Machine-learning estimates, not calculations

Calculations on a β′-TaRu(101)/hcp Tl(10-10) junction with ML-r2SCAN+rVV10 yield a work of separation of 2 J/m².
With ML-r2SCAN+rVV10, we obtain for a tetragonal TaMoN(001)/TaN(10-10) (P-6m2) junction a work of separation of 1.5 J/m².
Calculations on P4/mmm TiAl(110) on P6/mmm ScB2(10-11) with ML-r2SCAN+rVV10 yield a work of separation of 3.2 J/m².
With ML-r2SCAN+rVV10, we obtain for Fd-3m PrMg2(110) on Pnma LaLuO3(001) (remark: this method failed a lab check: work of separation) a work of separation of 1.8 J/m².